Estimates for ideal, clean interfaces

crystal	functional	remark	W_sep [J/m2]
cubic ZrN(100)/cubic ErAuSn(110) junction	ML-estimated r2SCAN+rVV10	this method failed a lab check: work of separation	1.94
trigonal Ta2N(11-2-1)/rhombohedral Ni3Se2(01-12) junction	ML-estimated r2SCAN+rVV10	-	2.55
cubic Nb(100)/cubic La2Sn2O7(100) junction	ML-estimated r2SCAN+rVV10	this method failed a lab check: work of separation	3.04
film of La(111) on MgWO4(−111)	ML-estimated r2SCAN+rVV10	this method failed a lab check: a work of adhesion's change between two substrates	1.74
Pm-3m Ti3AlC(100) on P63/mmc Be(10-11)	ML-estimated r2SCAN+rVV10	-	3.09
film of Cd(0001) on N-ended Ti3AlN(001)	ML-estimated r2SCAN+rVV10	this method has passed no lab check, and failed one on pairs that react	1.47
orthorhombic RuAl2(001)/orthorhombic Ca2Si(001) junction	ML-estimated r2SCAN+rVV10	-	1.81
I4/mmm RbAgO(110) on P63mc CdS(10-10)	ML-estimated r2SCAN+rVV10	-	0.45